- RuTe7Se32 (space group P1), Ru vacancy, in the growth that favours it most: ML-r2SCAN+rVV10 with HSE06 band edges (remark: further charges may be stable) formation energy with the Fermi level at midgap 0.59 eV
- amorphous SiO$_{2}$/HfO$_{2}$ with a mixed-oxide dipole layer (75% Ge, 25% Zr): ML-r²SCAN (remark: a learned potential made the glass; this method failed a lab check; the HfO2 is largely crystalline) threshold-voltage change (ΔV$_{TH}$) -0.076 V
- P-3m1 Sb2Te(0001) on R-3c NaNO3(0001): ML-r2SCAN+rVV10 with HSE06 band edges (remark: this method failed a lab check) n-type barrier height 1.40 eV
- monolayer α-In$_{2}$Se$_{3}$ (octahedral In down)/Ru(10$\bar{1}$1): ML-r2SCAN+rVV10 unrelaxed interfacial cleavage energy 3.69 J m⁻²
- amorphous Al$_{0.5}$Hf$_{0.5}$O$_{1.27}$N$_{0.32}$ on monolayer WSe$_{2}$: ML-r2SCAN with hybrid band edges (remark: a learned potential made the glass; this method failed a lab check) conduction band offset (CBO, Al$_{0.5}$Hf$_{0.5}$O$_{1.27}$N$_{0.32}$ relative to WSe$_{2}$) 1.36 eV
- interface of GaAs$_{1-x}$Sb$_{x}$ (x = 0.375) with In$_{x}$Al$_{1-x}$As (x = 0.8125), strained to GaSb (001): ML-HSE06 with spin–orbit coupling (remark: this method failed a lab check) CBO (In$_{0.8125}$Al$_{0.1875}$As relative to GaAs$_{0.625}$Sb$_{0.375}$) -0.10 eV
- LiLa$_{2}$FeO$_{6}$ (space group R$\bar{3}$, No. 148): ML-r2SCAN+U (remark: without LO-TO splitting) highest phonon wavenumber at q = 0 (without LO–TO splitting) 684 cm⁻¹
- orthorhombic AsCl5F5Ni2Sb (001) (space group Pnma, orthorhombic), from the bulk band edges: ML-HSE E$_{vac}$ − E$_{VBM}$ 8.29 eV
- interface of KTaO$_{3}$ with SrZr$_{x}$Ti$_{1-x}$O$_{3}$ (x = 0.75), strained to K$_{0.5}$Na$_{0.5}$Ta$_{0.75}$Nb$_{0.25}$O$_{3}$ (001): an ML model of a dielectric-dependent hybrid with spin–orbit coupling (remark: this method failed a lab check) VBO (KTaO$_{3}$ relative to SrZr$_{0.75}$Ti$_{0.25}$O$_{3}$) 0.05 eV
- amorphous 48.1Al$_{2}$O$_{3}$·33.7B$_{2}$O$_{3}$·10.6P$_{2}$O$_{5}$·7.7TiO$_{2}$: ML-r2SCAN+rVV10 (remark: a learned potential made the glass) Young's modulus 87 GPa
- CuPd(110) deposited on K-terminated cubic perovskite-structured KMgF$_{3}$(001): ML-r2SCAN+rVV10 (remark: this method failed a lab check) ideal work of separation 0.39 J m⁻²
- C$_{5}$H$_{5}$Br$_{2}$N (space group Pca2$_{1}$, No. 29), P$_\text{Br}$ center: ML-HSE (remark: further charges may be stable) (−/0) level relative to the valence band maximum 2.39 eV
- Rh(001) deposited on olivine-structured BeAl$_{2}$O$_{4}$(101): ML-r2SCAN+rVV10 with HSE06 band edges n-type barrier height 4.92 eV
- monolayer SnS$_{2}$/Au(111): ML-r2SCAN+rVV10 unrelaxed interfacial cleavage energy 0.62 J m⁻²
- K$_{2}$Zn$_{5}$S$_{6}$ (space group P$\bar{4}$m2, No. 115): ML-r2SCAN+rVV10 B$_{0}$ 52 GPa
- amorphous Al53Zr22Sn21La4 oxide: ML-r2SCAN with HSE06's shift (remark: a learned potential made the glass; this method failed a lab check) estimated E$_{Tauc}$ 4.61 eV
- Ca3EuThU2O11 (space group Cmmm): ML-GGA-PBEsol B$_{0}$ 135 GPa
- interface of Ge with Al$_{0.75}$Ga$_{0.25}$P$_{0.6875}$Sb$_{0.3125}$, strained to Si (001): ML-HSE06 with spin–orbit coupling (remark: this method failed a lab check) CBO (Al$_{0.75}$Ga$_{0.25}$P$_{0.6875}$Sb$_{0.3125}$ relative to Ge) -0.26 eV
- interface of β-(Al$_{x}$Ga$_{1-x}$)$_{2}$O$_{3}$ (x = 0.25) with β-Al$_{0.75}$In$_{0.5}$Ga$_{0.75}$O$_{3}$, strained to β-Al$_{0.75}$Ga$_{1.25}$O$_{3}$ ($\bar{2}$01): an ML model of a dielectric-dependent hybrid with spin–orbit coupling (remark: this method failed a lab check) VBO (β-Al$_{0.5}$Ga$_{1.5}$O$_{3}$ relative to β-Al$_{0.75}$In$_{0.5}$Ga$_{0.75}$O$_{3}$) -0.40 eV
- Pb$_{2}$(BO$_{3}$)Br (space group P321, No. 150), Se$_\text{Br}$ center: ML-r2SCAN with HSE06 band edges (remark: further charges may be stable) (−/0) level relative to the valence band maximum 1.35 eV
- Y3BiSe6 (space group Pnnm): ML-r²SCAN high-frequency dielectric constant ε$_{∞}$ (r2SCAN) 9.7
- ScN(100)/BaMoO$_{4}$(101) interface: ML-r2SCAN+rVV10 with HSE06 band edges VBO (ScN relative to BaMoO$_{4}$) 4.08 eV
- Cu$_{3}$Ge(001) on top of Bi$_{2}$S$_{3}$(100): ML-r2SCAN+rVV10 with HSE06 band edges (remark: this method failed a lab check) n-type barrier height -0.12 eV
- Zr$_{52}$Ti$_{32}$Ta$_{9}$Si$_{7}$ metallic glass: ML-r²SCAN (remark: a learned potential made the glass; the modulus is about 15% above a fully relaxed glass's) Young's modulus 82 GPa
- ZnBe2N2 (space group R-3m), N vacancy: ML-r2SCAN with HSE06 band edges (remark: further charges may be stable) (0/+) level relative to the valence band maximum 2.63 eV
- interface of In$_{x}$Ga$_{1-x}$P (x = 0.5) with In$_{x}$Al$_{1-x}$P (x = 0.3125), strained to InP (001): ML-HSE06 with spin–orbit coupling (remark: this method failed a lab check) VBO (In$_{0.5}$Ga$_{0.5}$P relative to In$_{0.3125}$Al$_{0.6875}$P) 0.26 eV
- monolayer MoSi$_{2}$N$_{4}$/Td-WTe$_{2}$: ML-r2SCAN+rVV10 with HSE06 band edges (remark: this method failed a lab check) n-type barrier height 0.95 eV
- interface of In$_{x}$Ga$_{1-x}$As (x = 0.4375) with Zn$_{0.5}$Mg$_{0.5}$S$_{0.5}$Se$_{0.5}$, strained to In$_{0.5625}$Al$_{0.4375}$P (001): ML-HSE06 with spin–orbit coupling (remark: this method failed a lab check) CBO (Zn$_{0.5}$Mg$_{0.5}$S$_{0.5}$Se$_{0.5}$ relative to In$_{0.4375}$Ga$_{0.5625}$As) 0.71 eV
- Al5ZnIn2Cu2Au16 (space group C2/m): ML-r²SCAN estimated electronic band gap 0.00 eV
- NaRhO$_{2}$(0001)/SiC$_{2}$N$_{4}$(110): ML-r2SCAN+rVV10 (remark: this method failed a lab check) ideal work of separation 0.57 J m⁻²
- a-In$_{4}$Ge$_{21}$Te$_{58}$S$_{17}$: ML-r2SCAN+rVV10 (remark: a learned potential made the glass) mass per unit volume 4.99 g/cm3
- MoNi2B4 (space group Immm): ML-r²SCAN shear modulus of elasticity 149 GPa